Machine-learning estimates, not calculations

Calculations on the Fe_B–In_B pair in hexagonal boron nitride with ML-estimated hybrid DFT (HSE06) (remark: shallow levels aren't counted) yield a (+/0) charge transition level above the VBM of 0.92 eV.
Calculations on the Be_Ge–La_Ge pair in rutile germanium oxide with surrogate hybrid DFT (HSE06) (remark: shallow levels aren't counted) yield a (2−/3−) charge transition level above the VBM of 2.36 eV.
Calculations on Li on Hf's site next to interstitial Na in HfO2 [Pca21] with surrogate hybrid DFT (HSE06) (remark: shallow levels aren't counted) yield a (0/2−) charge transition level above the VBM of 1.43 eV.
With ML-predicted hybrid DFT (HSE06), we obtain for Co on Si's site next to Zn on Si's site in diamond cubic Si [Fd-3m] (remark: shallow levels aren't counted) a (0/−) charge transition level above the VBM of 0.42 eV.
Calculations on the Co_Ge–C_i pair in diamond-cubic germanium [#227] with estimated hybrid DFT (HSE06) (remark: shallow levels aren't counted) yield a (+/0) charge transition level above the VBM of 0.14 eV.
Calculations on Ge on C's site next to Te on C's site in C [Fd-3m] with surrogate hybrid DFT (HSE06) (remark: shallow levels aren't counted) yield a (+/0) charge transition level above the VBM of 3.18 eV.
Calculations on the Be_Zr–Fe_Hf pair in ordered Hf0.5Zr0.5O2 [#7] (compositionally ordered alloy) with surrogate hybrid DFT (HSE06) (remark: shallow levels aren't counted) yield a (2−/3−) charge transition level above the VBM of 1.78 eV.
Calculations on the I_As–V_Al pair in B3 aluminum arsenide with ML-predicted hybrid DFT (HSE06) (remark: shallow levels aren't counted) yield a (0/−) charge transition level above the VBM of 0.75 eV.
With surrogate hybrid DFT (HSE06), we obtain for the Si_La–Sn_La pair in A-lanthanum(III) oxide (remark: shallow levels aren't counted) a (0/2−) charge transition level above the VBM of 4.64 eV.
Calculations on the Ba_Zr–Be_i pair in m-zirconium oxide with ML-estimated hybrid DFT (HSE06) (remark: shallow levels aren't counted) yield a (2+/0) charge transition level above the VBM of 1.18 eV.
With ML-hybrid DFT (HSE06), we obtain for Fe on Al's site next to interstitial Li in α-Al2O3 [R-3c] (remark: shallow levels aren't counted) a (3+/2+) charge transition level above the VBM of 0.08 eV.
Calculations on the Al_C–Ge_Si pair in 4H-silicon carbide [#186] with ML-predicted hybrid DFT (HSE06) (remark: shallow levels aren't counted) yield a (0/−) charge transition level above the VBM of 1.48 eV.
With ML-hybrid DFT (HSE06), we obtain for the F_N–Mn_i pair in disilicon dinitride oxide [#36] (remark: shallow levels aren't counted) a (−/2−) charge transition level above the VBM of 5.97 eV.
With estimated hybrid DFT (HSE06), we obtain for the In_Al–Mg_Al pair in rhombohedral lanthanum aluminum oxide [#167] (remark: shallow levels aren't counted) a (+/0) charge transition level above the VBM of 0.33 eV.
With ML-predicted hybrid DFT (HSE06), we obtain for Mg on Si's site next to interstitial N in α-quartz SiO2 [P3221] (remark: shallow levels aren't counted) a (2+/+) charge transition level above the VBM of 0.56 eV.
With surrogate hybrid DFT (HSE06), we obtain for As on O's site next to N on O's site in InGaZnO4 [P2/m] (an ordered alloy) (remark: shallow levels aren't counted) a (+/0) charge transition level above the VBM of 2.12 eV.
Calculations on the K_Sn–Cr_i pair in rutile stannic oxide with ML-predicted hybrid DFT (HSE06) (remark: shallow levels aren't counted) yield a (+/0) charge transition level above the VBM of 1.31 eV.
Calculations on Mo on Ga's site next to a vacancy of As in zinc-blende GaAs [F-43m] with ML-hybrid DFT (HSE06) (remark: shallow levels aren't counted) yield a (+/0) charge transition level above the VBM of 0.52 eV.
With ML-estimated hybrid DFT (HSE06), we obtain for the Te_N–N_i pair in wurtzite aluminum nitride [#186] (remark: shallow levels aren't counted) a (2+/+) charge transition level above the VBM of 1.79 eV.
Calculations on the K_In–V_In pair in zinc blende indium(III) phosphide with surrogate hybrid DFT (HSE06) (remark: shallow levels aren't counted) yield a (2−/3−) charge transition level above the VBM of 1.35 eV.
With estimated hybrid DFT (HSE06), we obtain for the As_O–Cr_i pair in rutile titania (remark: shallow levels aren't counted) a (+/0) charge transition level above the VBM of 2.47 eV.
With ML-estimated hybrid DFT (HSE06), we obtain for N on O's site next to interstitial O in beta-Ga2O3 [C2/m] (remark: shallow levels aren't counted) a (3+/2+) charge transition level above the VBM of 1.23 eV.
Calculations on Nb on Hf's site next to Re on Hf's site in HfSiO4 [I41/amd] with ML-hybrid DFT (HSE06) (remark: shallow levels aren't counted) yield a (3+/2+) charge transition level above the VBM of 2.09 eV.
With ML-predicted hybrid DFT (HSE06), we obtain for the C_W–H_i pair in 2H-tungsten diselenide [#194] (remark: shallow levels aren't counted) a (0/−) charge transition level above the VBM of 0.18 eV.
Calculations on the Y_Cu–V_O pair in cuprite (dicopper oxide) with surrogate hybrid DFT (HSE06) (remark: shallow levels aren't counted) yield a (+/0) charge transition level above the VBM of 1.52 eV.
Calculations on the Na_Si–H_i pair in beta-silicon nitride with ML-estimated hybrid DFT (HSE06) (remark: shallow levels aren't counted) yield a (+/0) charge transition level above the VBM of 0.41 eV.
Calculations on the F_O–Nb_Mg pair in rock salt magnesia with estimated hybrid DFT (HSE06) (remark: shallow levels aren't counted) yield a (4+/3+) charge transition level above the VBM of 2.01 eV.
With ML-predicted hybrid DFT (HSE06), we obtain for the Ge_Ca–P_Ca pair in calcium fluoride [#225] (remark: shallow levels aren't counted) a (3−/5−) charge transition level above the VBM of 8.48 eV.
With ML-estimated hybrid DFT (HSE06), we obtain for the Cd_Y–Zr_Y pair in cubic yttrium(III) oxide (remark: shallow levels aren't counted) a (+/0) charge transition level above the VBM of 0.78 eV.
With surrogate hybrid DFT (HSE06), we obtain for the F_O–Ta_Be pair in wurtzite beryllia (remark: shallow levels aren't counted) a (3+/2+) charge transition level above the VBM of 3.18 eV.
With estimated hybrid DFT (HSE06), we obtain for the As_O–Na_i pair in bixbyite scandium(III) oxide (remark: shallow levels aren't counted) a (4+/2+) charge transition level above the VBM of 1.84 eV.
With ML-hybrid DFT (HSE06), we obtain for the Ge_Ga–Cr_i pair in wurtzite gallium(III) nitride [#186] (remark: shallow levels aren't counted) a (2+/+) charge transition level above the VBM of 2.13 eV.